* rhombohedral Al₆Ge₅(101̄1) deposited on rhombohedral SnSb₂Te₄(0001): ML-r²SCAN+rVV10 with HSE06 band edges Ev(Al₆Ge₅) - Ev(SnSb₂Te₄) 0.10 eV
* cubic ZrO₂(110) deposited on cubic LaN(100): ML-r²SCAN+rVV10 with HSE06 band edges Ev(ZrO₂) - Ev(LaN) -2.23 eV
* P4/nmm PrOI(001) on Pm-3m CsPbBr3(100): ML-r²SCAN+rVV10 with HSE06 band edges (remark: 4f levels left out) Ev(PrOI) - Ev(CsPbBr₃) -1.92 eV
* t-ZrO₂(100) deposited on cubic BeSe(110): ML-r²SCAN+rVV10 with HSE06 band edges Ev(ZrO₂) - Ev(BeSe) -3.18 eV